Surrogate-model predictions

{"compound": "monoclinic ZrO2", "system": "La on Zr's site next to Zn on Zr's site", "method": "ML-HSE06", "binding energy of the -3 complex [eV]": 0.01}
{"compound": "3C-SiC", "system": "first-neighbour pair formed by a single Be atom replacing C and a single N interstitial", "method": "ML-predicted HSE06", "remark": "shallow levels aren't counted", "transition level above valence band (+1/0) [eV]": 1.32}